Crystal; Space group; System; Method; Remark; Result
MgTa6Ge; P-6m2; -; ML-r2SCAN; -; 33 component of the elastic stiffness tensor in Voigt notation 273 GPa
KDyZnSe3; Cmcm, No. 63; -; ML-r2SCAN and r2SCAN+rVV10; -; optical refractive index 2.28
TaV8Ni2O7; P-43m, No. 215; -; ML-r2SCAN+rVV10; -; volume per atom 10.6 Å³/atom
IrLaTe; P213, No. 198; vacant La site; ML-HSE06; further charges may be stable; E_CBM - E(0/+) 0.79 eV
AgMo(SO4)2; C2/m, No. 12; neutral vacant O site; ML-r2SCAN; -; net magnetic moment of the vacancy supercell relative to the pristine supercell 0.005 μ_B
amorphous In62Sn20Ga18 oxide; -; -; ML-r2SCAN+rVV10; a learned potential made the glass; mean coordination of the cations 5.53
HgIn4O7; C2/c, No. 15; -; ML-r2SCAN; -; optical refractive index 2.14
Nb2BiSbRu2; P-3m1; -; ML-r2SCAN; -; lowest energy among non-FM spin configurations, referenced to FM 1 meV per magnetic atom